Rough figures, taken from calculations and perturbed at random.

For Ti3AlC2 on Ga2AsP(001) (remark: this method failed its lab check), we find the approximate r²SCAN with HSE06 band edges p-type SBH to be 1.35 eV.
The approximate r²SCAN+rVV10 with HSE06 band edges value of the band offset VBM(PbS) − VBM(Y₃TaO₇) for Fm-3m PbS(111) on C2221 Y3TaO7(110) is about 1.9 eV.
With the approximate HSE functional, the migration energy barrier along the [0 0 1] direction for Na diffusing interstitially in zircon-type HfO₄Si (I4₁/amd, +1 charge state) works out to 0.2 eV.
Density functional theory with approximate r²SCAN+rVV10 with HSE06 band edges puts the band offset CBM(Zn₃Mo₂O₉) − CBM(SrZrN₂) for rhombohedral SrZrN₂ (10-14) with a monoclinic Zn₃Mo₂O₉ (101) overlayer at about 0.19 eV.
